Estimated by a model fitted to DFT

At the surrogate HSE06 level, Cd occupying one Hf site next to substitutional Al on the Hf site in monoclinic HfO2 (remark: shallow levels aren't counted) shows an energy of the +1/0 transition above the valence band top of 0.55 eV.